SrTaO2N [Pm, No. 6] (temperature: 300) was studied in ML-r²SCAN, where its direction-averaged phonon thermal conductivity of the isotopically pure crystal at 300 K from the Boltzmann transport equation with r2SCAN equals 4.9 W m-1 K-1.
NaMg2IO6(10-1) surface [P21/c, No. 14] (from the bulk band edges) was studied in ML-r²SCAN, where its VBM depth below vacuum equals 7.15 eV.
Within ML-r²SCAN, AgMnTe(110) surface [F-43m, No. 216] is found to have an E_surf of 0.41 J/m^2.
triclinic HfZrO4(110) [baddeleyite (110)] covered by PtGe(011) was studied in ML-r2SCAN+rVV10 with HSE06 band edges (remark: this method failed a lab check), where its n-SBH equals 1.83 eV.
Within ML-r2SCAN and r2SCAN+rVV10, Zr7SnPd16O48 [P21/c, No. 14] is found to have an electronic dielectric constant of 8.6.
Within ML-r2SCAN+rVV10, Hf3WTe6Se2 [Imm2, No. 44] is found to have a predicted energy band gap of 0.00 eV.
Within ML-r2SCAN+rVV10, a Ga(010)/ZnTiO3(0001) stack (remark: this method failed a lab check) is found to have a work of separation of 0.94 J/m^2.
P-6m2 MoP(10-10) on Cmcm NaRhCl4(010) was studied in ML-r2SCAN+rVV10 with HSE06 band edges (remark: this method failed a lab check), where its n-SBH equals 1.04 eV.
Within ML-HSE06 with spin–orbit coupling, the GaAs–In0.3125Al0.5625Ga0.125P heterointerface on a (001) InP substrate (remark: this method failed a lab check) is found to have a hole barrier from GaAs into In0.3125Al0.5625Ga0.125P of 0.65 eV.
PbZrO3(011) with a Ti2C(111) overlayer was studied in ML-r2SCAN+rVV10 (remark: this method failed a lab check), where its work of separation equals 3.32 J/m^2.
single-layer SnS2/Ti(10-11) was studied in ML-r2SCAN+rVV10 with HSE06 band edges (remark: this method failed a lab check), where its n-SBH equals 0.81 eV.
Within ML-BEEF-vdW, on RPBE's structures, PdPtIn2(11-20) surface [P-3m1, No. 164] is found to have a BEEF-vdW hydrogen adsorption energy E_ads of -0.20 eV.
GaAs(111)A with a BaMg2Sb2(0001) overlayer, lattice match 3 was studied in ML-r2SCAN+rVV10 (remark: this method failed a lab check), where its work of separation equals 0.96 J/m^2.
Within ML-r²SCAN, HfBe3Al2NiC3 [P3m1, No. 156] is found to have a predicted energy band gap of 0.00 eV.
amorphous Co66B31Nb3 was studied in ML-r²SCAN (remark: a learned potential made the glass; the modulus is about 15% above a fully relaxed glass's), where its E-modulus equals 209 GPa.
Within ML-r2SCAN+rVV10 with HSE06 band edges, In4Se3(100) covered by YMg(100) (remark: this method failed a lab check) is found to have an n-SBH of -0.11 eV.
Within ML-r²SCAN, Y7Pd8PtSb8 [R3m, No. 160] is found to have a ΔH_f of -1.14 eV atom⁻¹.
Within ML-r²SCAN, HfPd5Zn(201) surface [P4/mmm, No. 123] is found to have a WF of 4.57 eV.
Li2ZnS2 [P-3m1, No. 164] was studied in ML-DD-RSH-CAM with spin-orbit coupling, where its predicted energy band gap equals 4.42 eV.
Within ML-r²SCAN, HfCu2Si2Au [Cmcm, No. 63] is found to have a plasma energy of 3.88 eV.
A neutral Au vacancy (VAu) in Sc3Rh2Au2 [I4/mmm, No. 139] (gold chemical potential at its upper limit) was studied in ML-r²SCAN, where its E_f equals 1.35 eV.
Within ML-r2SCAN+rVV10, C5F8N2O5 [R3c, No. 161] is found to have a hole mass of 22.2 m0.
Within ML-HSE, melt-quenched amorphous silicon aluminum oxynitride (Al/(Si+Al) = 0.3, N/(N+O) = 0.4) (remark: a learned potential made the glass) is found to have a predicted gap with tail states of 4.56 eV.
Within ML-r²SCAN, C14H13IN2O5 [Cc] is found to have an electronic dielectric constant of 3.06.
Within ML-r2SCAN+rVV10, P63/mmc GaS(0001) on F-43m BAs(110) (remark: this method failed a lab check) is found to have a work of separation of 0.22 J/m^2.
Within ML-r2SCAN+rVV10, an isolated In impurity in C [P63/mmc, No. 194] is found to have an enthalpy of solution from the pure element of 7.61 eV.
Within ML-r²SCAN, the (105) surface of YZr2Rh2 [I4/mmm] is found to have a WF of 3.38 eV.
Within ML-r2SCAN+D3, melt-quenched amorphous Te0.53Se0.47 (remark: a learned potential made the glass) is found to have a form. energy of 0.09 eV atom⁻¹.
Within an ML model of the study of a defect (r2SCAN, against HSE06's band edges), a Ba dopant on a Sc site (BaSc) in ScAsO4 [P2/c, No. 13] (remark: further charges may be stable) is found to have a defect formation energy E_f (E_F at midgap, most favorable chemical potentials) of 4.46 eV.
Within ML-r²SCAN, DyRhSi [Pnma, No. 62] is found to have a ρ(300 K) of 51 μΩ cm.
InBi on ZnTe(001) was studied in ML-r2SCAN with HSE06 band edges (remark: this method failed a lab check), where its n-SBH equals 1.28 eV.
the CdIn2S4 bilayer (space group No. 186) was studied in ML-r2SCAN+rVV10 (remark: this method failed a lab check), where its work of separation equals 0.435 J/m^2.